(111)-oriented GaF surface (space group Fm-3m, no. 225), from the bulk band edges
functional: ML-DFT-r2SCAN
valence band maximum below the vacuum level: 4.8 eV

(112)-oriented ScPO4 surface (space group Cmcm, no. 63), from the bulk band edges
functional: ML-DFT-HSE06
valence band maximum below the vacuum level: 8.8 eV

(010)-oriented Na3Gd(CO3)3 surface (space group Ama2, no. 40), from the bulk band edges
functional: ML-DFT-HSE06
valence band maximum below the vacuum level: 6.5 eV

(100)-oriented C2B6K3O8P surface (space group P-1, no. 2), from the bulk band edges
functional: ML-r2SCAN+rVV10
valence band maximum below the vacuum level: 4.7 eV

(010)-oriented Ho2OTe2 surface (space group Pnma, no. 62), from the bulk band edges
functional: ML-DFT-r2SCAN
remark: 4f levels left out
valence band maximum below the vacuum level: 5.1 eV

(001)-oriented Sr2OS surface (space group I-42d, no. 122), from the bulk band edges
functional: ML-DFT-HSE06
valence band maximum below the vacuum level: 4.6 eV

(010)-oriented ZnSiSbP surface (space group Cc, no. 9), from the bulk band edges
functional: ML-r2SCAN+rVV10
valence band maximum below the vacuum level: 5.0 eV

(110)-oriented ordered Hg0.5Zn0.5Te surface (space group Pmc21, no. 26), from the bulk band edges
functional: ML-DFT-HSE06
valence band maximum below the vacuum level: 5.4 eV

(10-1)-oriented C9H20N2O4 surface (space group P21, no. 4), from the bulk band edges
functional: ML-DFT-r2SCAN
valence band maximum below the vacuum level: 5.9 eV

(111)-oriented NbAlSb2O8 surface (space group Fd-3m, no. 227), from the bulk band edges
functional: ML-DFT-HSE06
valence band maximum below the vacuum level: 6.5 eV

(10-11)-oriented CaZn2P2 surface (space group P-3m1, no. 164), from the bulk band edges
functional: ML-DFT-HSE06
valence band maximum below the vacuum level: 4.1 eV

(131)-oriented Mn15O16 surface (space group Cmmm, no. 65), from the bulk band edges
functional: ML-DFT-r2SCAN
valence band maximum below the vacuum level: 3.9 eV

(100)-oriented Au2ZnSiSe2S2 surface (space group I-4, no. 82), from the bulk band edges
functional: ML-DFT-HSE06
valence band maximum below the vacuum level: 6.0 eV

SiS2 (space group P21/c), (10-1) surface, from the bulk band edges
functional: ML-DFT-HSE06
valence band maximum below the vacuum level: 7.5 eV

SbCl3F6 (space group Cmce), (131) surface, from the bulk band edges
functional: ML-DFT-HSE06
valence band maximum below the vacuum level: 9.2 eV

(10-1)-oriented SrMnSiO5 surface (space group C2/c, no. 15), from the bulk band edges
functional: ML-DFT-r2SCAN
valence band maximum below the vacuum level: 6.6 eV

(110)-oriented CsGaTe2 surface (space group I-42d, no. 122), from the bulk band edges
functional: ML-DFT-HSE06
valence band maximum below the vacuum level: 4.8 eV

(100)-oriented Pd2WO4(AsO4)2 surface (space group Pbcn, no. 60), from the bulk band edges
functional: ML-DFT-r2SCAN
valence band maximum below the vacuum level: 8.5 eV

AlSeF (space group P21/m), (102) surface, from the bulk band edges
functional: ML-DFT-HSE06
valence band maximum below the vacuum level: 7.3 eV

SmPO4 (space group P21/c), (010) surface, from the bulk band edges
functional: ML-DFT-HSE06
remark: 4f levels left out
valence band maximum below the vacuum level: 8.5 eV

(101)-oriented Sr3V2H2O5 surface (space group Immm, no. 71), from the bulk band edges
functional: ML-DFT-HSE06
valence band maximum below the vacuum level: 3.1 eV

Ba2CoMoO6 (space group P21/c), (10-1) surface, from the bulk band edges
functional: ML-DFT-HSE06
valence band maximum below the vacuum level: 6.1 eV

Si7B14W3Se2S19 (space group I-42d), (211) surface, from the bulk band edges
functional: ML-DFT-HSE06
valence band maximum below the vacuum level: 5.6 eV

(010)-oriented CaH4As2Se8 surface (space group P-1, no. 2), from the bulk band edges
functional: ML-DFT-HSE06
valence band maximum below the vacuum level: 6.1 eV